Estimates, from a fitted model

Columns: ML-estimated Debye temperature Θ_D [K]; ML-estimated thermal expansion coefficient [×10⁻⁶ K⁻¹]; ML-estimated incompressibility [GPa]; ML-estimated coefficient of thermal conductivity [W/(m K)]; ML-estimated volume per atom [Å³]
Nb13 Tb1: 253 7.9 160 21.2 18.7
Ag(MnSe)2: 198 11.6 47.9 1.13 22
Co1 H4 N4 O6: 313 25.4 21.8 1.77 10.3
Im-3 LaMn4Sb12: 256 14.7 63 2.12 25
Co3 N1 Si1: 425 11.1 216 9.7 10.1
BaRu2Sb2: 236 12.3 65 14.1 24
Ag1 In1 La2 O5: 325 10.0 122 2.34 15.4
tetragonal Al3 Nd1 Pt1 (I4mm): 340 11.8 102 23.5 19.1
V1.24Ru0.76: 460 7.7 244 20.9 13.5
Ni6 P1 Ti2: 420 12.0 197 9.1 11.7
Nb3 Pt7: 318 8.3 253 34.0 15.6
Lu1 Ru9 Yb2: 262 9.2 198 13.2 16.1
Pd2 Sb2 Zn1 Zr1: 250 10.9 101 2.32 20
Ho1 P12 Rh4: 498 7.5 167 6.8 15.5
Ge5 Rh3 Tl2: 263 13.2 110 7.1 18.0
Re0.26Mo0.74: 410 6.1 297 25.2 15.4